amorphous Al52Ga48 oxide by ML-hybrid DFT (HSE06) (remark: a learned potential made the glass) -> predicted band gap Eg including band-tail states 4.58 eV
Y2O3-SiO2-Sc2O3 glass (molar ratio 33.6:50.7:15.7) by ML-hybrid DFT (HSE06) (remark: a learned potential made the glass) -> predicted band gap Eg including band-tail states 5.54 eV
Y0.38La0.31Si0.31O0.9N0.5 glass by ML-DFT (r2SCAN) (remark: a learned potential made the glass) -> predicted band gap Eg including band-tail states 2.94 eV
Ge37Se28Te20Si15 glass by ML-r2SCAN+D3 (remark: a learned potential made the glass) -> predicted bandgap without tail states 1.29 eV
amorphous Al72Sb21Y7 oxide by ML-hybrid DFT (HSE06) (remark: a learned potential made the glass) -> predicted band gap Eg including band-tail states 4.54 eV
Si0.65Al0.35O1.2N0.42 glass by ML-hybrid DFT (HSE06) (remark: a learned potential made the glass) -> predicted band gap Eg including band-tail states 4.73 eV
As50Se41Sb9 glass by ML-hybrid DFT (HSE06) (remark: a learned potential made the glass) -> predicted bandgap without tail states 1.89 eV
amorphous As oxynitride with 27% N by ML-DFT (r2SCAN) (remark: a learned potential made the glass) -> predicted band gap Eg including band-tail states 2.43 eV
Si0.66Ta0.24La0.1O1.06N0.68 glass by ML-hybrid DFT (HSE06) (remark: a learned potential made the glass) -> predicted band gap Eg including band-tail states 3.51 eV
amorphous Si50La44F6 oxynitride with 8% N by ML-DFT (r2SCAN) (remark: a learned potential made the glass) -> predicted band gap Eg including band-tail states 3.93 eV
S71Ge16Ga13 glass by ML-hybrid DFT (HSE06) (remark: a learned potential made the glass) -> predicted bandgap without tail states 2.70 eV
Si0.69Al0.31O1.34N0.34 glass by ML-hybrid DFT (HSE06) (remark: a learned potential made the glass) -> predicted band gap Eg including band-tail states 4.89 eV
Ta2O5-doped SiO2 glass (7.5 mol% Ta2O5) by ML-DFT (r2SCAN) (remark: a learned potential made the glass) -> predicted band gap Eg including band-tail states 4.50 eV
Al2O3-SiO2-Y2O3-TiO2 glass (molar ratio 38.9:38.2:13.7:9.2) by ML-hybrid DFT (HSE06) (remark: a learned potential made the glass) -> predicted band gap Eg including band-tail states 4.79 eV
Se65Ge30Si5 glass by ML-hybrid DFT (HSE06) (remark: a learned potential made the glass) -> predicted bandgap without tail states 2.21 eV
amorphous Al33Y34Si33 oxynitride with 25% N by ML-DFT (r2SCAN) (remark: a learned potential made the glass) -> predicted band gap Eg including band-tail states 3.50 eV